Calculated results with some random noise added

Crystal	System	Functional	E(2+/4+) - E_VBM [eV]
cubic In2O3	oxygen divacancy (VO–VO)	approximate HSE06	1.72